Estimates from a network trained on simulations for real and hypothetical materials.

Within ML-r2SCAN+rVV10 with HSE06 band edges, TmTl(100) [Pm3̄m]/Si₃N₄(101̄0) [P6₃/m] (remark: this method failed a lab check; 4f levels left out) is found to have an n-type barrier height of 2.9 eV.
Within ML-r2SCAN+rVV10, WMoSi₂Se₆ (No. 2) (temperature: 300) is found to have an isotropic average of the lattice thermal conductivity tensor at 300 K without isotopic disorder (phonon Boltzmann equation, r2SCAN meta-GGA) of 20 W/(m K).
a solid solution of cadmium in cobalt at a temperature of 400 K was studied in ML-r2SCAN, where its ΔG_seg at grain boundaries equals -0.7 eV.
Within ML-r2SCAN, Sc₁₈Nb₂C₉S₈ (No. 146) is found to have a G of 95 GPa.
Within ML-r2SCAN, a dilute Ge solute in V (Im-3m) is found to have a solution energy relative to the elemental solute of -1.3 eV.
TmCu₄Al₇O₁₆ (No. 10) was studied in ML-r2SCAN+U, where its formation energy equals -2.7 eV atom⁻¹.
Within ML-r2SCAN, a (010) slab of NbCu₃ (No. 59) is found to have a WF of 4.6 eV.
Fm-3m KCl(100) on F-43m ZnS(110), fit 2 was studied in ML-r2SCAN+rVV10 (remark: this method failed a lab check), where its ideal work of separation (W_sep) equals 0.2 J m-2.
a MoO₂(101̄) [P2₁/c]/RuTe₂(110) [Pa3̄] stack was studied in ML-r2SCAN+rVV10 (remark: this method failed a lab check), where its ideal work of separation (W_sep) equals 0.8 J m-2.
Within ML-r2SCAN+rVV10, I4/mmm NbPd3(112) on Pnma Co2Si(001) (remark: this method failed a lab check) is found to have an ideal work of separation (W_sep) of 4.2 J m-2.
Within ML-r2SCAN+rVV10, AgZn₂AlS₄ (No. 121) is found to have a bulk modulus of 78 GPa.
Within ML-r2SCAN+rVV10, monolayer Sb₂Te₃ supported on Cd(0001) is found to have a rigid work of separation of 0.5 J m-2.
the Zn₃Ru/HfO₂ interface, with 7 interfacial O atoms per nm² was studied in ML-r2SCAN (remark: a learned potential made the glass; this method failed a lab check), where its effective workfunction Φ_eff equals 4.7 eV.
Ac₂CoGe₂ (No. 12) was studied in ML-r2SCAN, where its plasma energy ħω_p equals 1.4 eV.
SnS₂(0001) [P3̄m1] with a MoS₂(0001) [R3m] overlayer was studied in ML-r2SCAN+rVV10 with HSE06 band edges, where its ΔE_v (film relative to the substrate) equals 1.6 eV.
MoPd₂Ir₉ (No. 123) was studied in ML-r2SCAN, where its predicted band-gap energy equals 0.0 eV.
BaGeHf₂Se₂S₄ (No. 31) was studied in ML-HSEsol, where its static dielectric constant equals 29.
KGaBiSb₃ (No. 62) was studied in ML-HSE06, where its predicted band-gap energy equals 0.6 eV.
Within ML-r2SCAN with HSE06 band edges, ScPd3 on N-terminated diamond(001) (remark: this method failed a lab check) is found to have an n-type barrier height of 3.4 eV.
Mg3NiIr2 (Cmmm) was studied in ML-r2SCAN, where its formation energy equals -0.3 eV atom⁻¹.
amorphous Zn81Fe19 oxide was studied in ML-r2SCAN (remark: a learned potential made the glass), where its ε_s equals 13.
Within ML-r2SCAN+rVV10 with HSE06 band edges, monolayer PtS₂ supported on Au(100) (remark: this method failed a lab check) is found to have an n-type barrier height of 0.9 eV.
Cd and Zn on each other's sites in Cd3ZnTe4 (P4212) (charge: 0) was studied in ML-r2SCAN, where its formation energy of a close antisite pair equals -0.1 eV.
TiNF (No. 156) was studied in ML-HSE06, where its predicted band-gap energy equals 2.5 eV.
Nb₂Ni₂₁Ge₆ (No. 194) was studied in ML-r2SCAN, where its resistivity ρ at 300 K equals 55 μΩ cm.
Within ML-r2SCAN+rVV10, Pd₂P₃S (No. 60) is found to have an electron effective mass m* of 0.5 m₀.
non-crystalline SiZnOxNy (Si:Zn = 58:42, O:N = 76:24) was studied in ML-r2SCAN+rVV10 (remark: a learned potential made the glass), where its formation energy equals -2.1 eV atom⁻¹.
Within ML-r2SCAN, Be₃SnO₂(BO₃)₂ (No. 11) is found to have a predicted band-gap energy of 4.1 eV.
Rh(001) on top of MgO(001) (rock salt structure) was studied in ML-r2SCAN+rVV10 with HSE06 band edges, where its n-type barrier height equals 3.8 eV.
Within ML-G0W0 with spin-orbit coupling, TmAgW₂O₈ (No. 82) (remark: 4f levels left out) is found to have a predicted band-gap energy of 4.2 eV.
Rh(001) on WO3(−101) (monoclinic tungsten trioxide structure) was studied in ML-r2SCAN+rVV10 with HSE06 band edges, where its n-type barrier height equals 0.1 eV.
Within ML-r2SCAN+rVV10, bilayer ScCl₃ (remark: this method failed a lab check) is found to have a work of adhesion (W_ad) of 0.16 J m-2.